amorphous SiO2/HfO2 with a mixed-oxide dipole layer (50% Ba, 50% P) by ML-r2SCAN meta-GGA (remark: a learned potential made the glass; this method failed a lab check; the HfO2 is largely crystalline) => threshold voltage shift ΔVth -0.846 V
amorphous SiO2/HfO2 with an oxide layer of 75% Zr and 25% V by ML-r2SCAN meta-GGA (remark: a learned potential made the glass; this method failed a lab check; the HfO2 is largely crystalline) => threshold voltage shift ΔVth -0.144 V
amorphous SiO2/HfO2 with a mixed-oxide dipole layer (50% B, 50% In) by ML-r2SCAN meta-GGA (remark: a learned potential made the glass; this method failed a lab check; the HfO2 is largely crystalline) => threshold voltage shift ΔVth -0.122 V
amorphous SiO2/HfO2 with a mixed-oxide dipole layer (75% Ce, 25% Gd) by ML-r2SCAN meta-GGA (remark: a learned potential made the glass; this method failed a lab check; the HfO2 is largely crystalline) => threshold voltage shift ΔVth -0.478 V
amorphous SiO2/HfO2 with a mixed-oxide dipole layer (75% B, 25% Ge) by ML-r2SCAN meta-GGA (remark: a learned potential made the glass; this method failed a lab check; the HfO2 is largely crystalline) => threshold voltage shift ΔVth -0.151 V
amorphous SiO2/HfO2 with a mixed-oxide dipole layer (50% Gd, 50% Ta) by ML-r2SCAN meta-GGA (remark: a learned potential made the glass; this method failed a lab check; the HfO2 is largely crystalline) => threshold voltage shift ΔVth -0.209 V
amorphous SiO2/HfO2 with a mixed-oxide dipole layer (75% Ho, 25% U) by ML-r2SCAN meta-GGA (remark: a learned potential made the glass; this method failed a lab check; the HfO2 is largely crystalline) => threshold voltage shift ΔVth -0.231 V
amorphous SiO2–HfO2 dielectric stack whose niobium oxide interlayer contains 3.6×10¹⁴ cations per square centimetre by ML-r2SCAN meta-GGA (remark: a learned potential made the glass; this method failed a lab check; the HfO2 is largely crystalline) => threshold voltage shift ΔVth -0.238 V
amorphous SiO2/HfO2 with a mixed-oxide dipole layer (75% Nb, 25% Bi) by ML-r2SCAN meta-GGA (remark: a learned potential made the glass; this method failed a lab check; the HfO2 is largely crystalline) => threshold voltage shift ΔVth -0.341 V
amorphous SiO2/HfO2 with an oxide layer of 50% La and 50% Te by ML-r2SCAN meta-GGA (remark: a learned potential made the glass; this method failed a lab check; the HfO2 is largely crystalline) => threshold voltage shift ΔVth -0.625 V
amorphous SiO2/HfO2 with an oxide layer of 50% Dy and 50% Y, at 3.6×10¹⁴ cations/cm² by ML-r2SCAN meta-GGA (remark: a learned potential made the glass; this method failed a lab check; the HfO2 is largely crystalline) => threshold voltage shift ΔVth -0.390 V
amorphous SiO2/HfO2 with an oxide layer of 75% Lu and 25% Ti by ML-r2SCAN meta-GGA (remark: a learned potential made the glass; this method failed a lab check; the HfO2 is largely crystalline) => threshold voltage shift ΔVth -0.150 V
amorphous SiO2/HfO2 with a mixed-oxide dipole layer (75% Ti, 25% Tb) by ML-r2SCAN meta-GGA (remark: a learned potential made the glass; this method failed a lab check; the HfO2 is largely crystalline) => threshold voltage shift ΔVth -0.130 V
amorphous SiO2/HfO2 with a mixed-oxide dipole layer (75% Sn, 25% Ta) by ML-r2SCAN meta-GGA (remark: a learned potential made the glass; this method failed a lab check; the HfO2 is largely crystalline) => threshold voltage shift ΔVth -0.092 V
amorphous SiO2/HfO2 with a mixed-oxide dipole layer (75% Eu, 25% V) by ML-r2SCAN meta-GGA (remark: a learned potential made the glass; this method failed a lab check; the HfO2 is largely crystalline) => threshold voltage shift ΔVth -0.337 V
amorphous SiO2/HfO2 with a mixed-oxide dipole layer (75% V, 25% Te) by ML-r2SCAN meta-GGA (remark: a learned potential made the glass; this method failed a lab check; the HfO2 is largely crystalline) => threshold voltage shift ΔVth -0.474 V
amorphous SiO2/HfO2 with a mixed-oxide dipole layer (75% Ta, 25% Dy) by ML-r2SCAN meta-GGA (remark: a learned potential made the glass; this method failed a lab check; the HfO2 is largely crystalline) => threshold voltage shift ΔVth -0.148 V
amorphous SiO2/HfO2 with a mixed-oxide dipole layer (50% Ce, 50% Na, 10.9×10¹⁴ cations/cm²) by ML-r2SCAN meta-GGA (remark: a learned potential made the glass; this method failed a lab check; the HfO2 is largely crystalline) => threshold voltage shift ΔVth -0.973 V
amorphous SiO2/HfO2 with a mixed-oxide dipole layer (75% C, 25% Li) by ML-r2SCAN meta-GGA (remark: a learned potential made the glass; this method failed a lab check; the HfO2 is largely crystalline) => threshold voltage shift ΔVth -0.935 V
amorphous SiO2/HfO2 with a mixed-oxide dipole layer (75% V, 25% Be) by ML-r2SCAN meta-GGA (remark: a learned potential made the glass; this method failed a lab check; the HfO2 is largely crystalline) => threshold voltage shift ΔVth -0.088 V
amorphous SiO2/HfO2 with a mixed-oxide dipole layer (50% Ce, 50% V) by ML-r2SCAN meta-GGA (remark: a learned potential made the glass; this method failed a lab check; the HfO2 is largely crystalline) => threshold voltage shift ΔVth -0.439 V
amorphous SiO2/HfO2 with a mixed-oxide dipole layer (50% Ge, 50% V) by ML-r2SCAN meta-GGA (remark: a learned potential made the glass; this method failed a lab check; the HfO2 is largely crystalline) => threshold voltage shift ΔVth -0.179 V
amorphous SiO2/HfO2 with a mixed-oxide dipole layer (75% Ga, 25% La) by ML-r2SCAN meta-GGA (remark: a learned potential made the glass; this method failed a lab check; the HfO2 is largely crystalline) => threshold voltage shift ΔVth -0.154 V
amorphous SiO2/HfO2 with a mixed-oxide dipole layer (50% Sn, 50% Pm) by ML-r2SCAN meta-GGA (remark: a learned potential made the glass; this method failed a lab check; the HfO2 is largely crystalline) => threshold voltage shift ΔVth -0.292 V